Estimates for ideal, clean interfaces

* TaN (11-20) [P-62m]/cubic CoSi (100) stack: ML-estimated r2SCAN+rVV10 interfacial work of separation 2.08 J m-2
* R-3m PtTe(0001) on Pm-3m FeCo(110): ML-estimated r2SCAN+rVV10 interfacial work of separation 1.98 J m-2
* R-3m NaInSe2(10-14) on I-42d CuGaTe2(110): ML-estimated r2SCAN+rVV10 interfacial work of separation 0.43 J m-2
* cubic CuI (110)/orthorhombic Sr3SiO (100) stack: ML-estimated r2SCAN+rVV10 interfacial work of separation 0.64 J m-2